crystal  symmetry  case  functional  remark  result
Mn2Ge  I4/mcm  (211) surface  ML-LDA  -  specific surface energy 1.74 J/m²
hexagonal Ba₃Al₂Sn₃  P6̄2m  -  ML-r²SCAN+rVV10  -  compression modulus 34.2 GPa
orthorhombic RbZnScF₆  Imma  -  ML-r²SCAN  -  ε_inf 2.16
monoclinic K₃Na₆Ag₃Bi₂P₂  C2/c  -  ML-r²SCAN and r²SCAN+rVV10  -  ε_inf 8.3
hexagonal Zr₃Ti₃MnInSn  P6̄2m  -  ML-r²SCAN  -  unscreened plasma frequency 1.98 eV
hexagonal Pd₂SnSi₂  P6₃/mmc  v_Pd (q = 0), at the Pd-rich extreme  ML-r²SCAN  -  formation energy E_f 2.03 eV
tetragonal strontium stannate  I4/mcm  Sb_Sn  ML-HSE  further charges may be stable  charge-state transition level (1+/0) referenced to the VBM 3.50 eV
Ti₅Si₃/Ga₂AsP(110) contact  -  -  ML-r²SCAN  -  interface energy E_int 0.58 J/m²
Mo₂C/H-terminated diamond(110) contact  -  -  ML-r²SCAN with HSE06 band edges  this method failed a lab check  electron injection barrier 4.89 eV
orthorhombic AlAg₃At₂S₂  Fddd  -  ML-r²SCAN+rVV10  -  effective hole mass 0.85 m0
Ac4Ge3O12  I-43d  -  ML-r²SCAN  -  m_e* 0.45 m0
amorphous AlSiTiOx (Al:Si:Ti = 48:48:4)  -  -  ML-r²SCAN+rVV10  a learned potential made the glass  formation energy -3.05 eV/atom
monoclinic ZrW₃Re₄N₁₂  C2/m  -  ML-r²SCAN  -  estimated bandgap 0.00 eV
amorphous AlSiSrTiOx (Al:Si:Sr:Ti = 55:28:9:8)  -  -  an ML model of a learned potential  -  ρ 2.86 g/cc
AgBeGaO3  R3m  -  an ML model of a calculation of effective masses (r²SCAN on HSE06's structure, without spin-orbit coupling)  -  mean hole effective mass m_h* 1.91 m0
I-42m Cu2CdSiTe4(110) on P21/c La2SiO5(100)  -  -  ML-r²SCAN+rVV10 with HSE06 band edges  -  valence band offset (Cu₂CdSiTe₄ relative to La₂SiO₅) 2.47 eV